Estimated by a model fitted to DFT

orthorhombic ZnSb(100) on top of tetragonal ThOS(001); estimated r²SCAN+rVV10; work of separation 0.4 J m⁻²